Values estimated by a neural network for possibly hypothetical materials (not calculations)

Calculations on V2IrZnO8 in C2/m with ML-r²SCAN+U yield a modulus of elasticity in shear of 42.4 GPa. With ML-r2SCAN, we obtain for Bi2IrSc6 in P-62m a modulus of elasticity in shear of 38.7 GPa.